Surrogate-model predictions

Within ML-estimated r2SCAN+rVV10, a film of BaF₂ (110) on B₆P (101̄1) is found to have a work of separation of 1.6 J/m².

RuAl (110) on a LaOCl (001) substrate was studied in ML-estimated r2SCAN+rVV10 (remark: this method failed a lab check: a work of adhesion's change between two substrates), where its work of separation equals 0.59 J/m².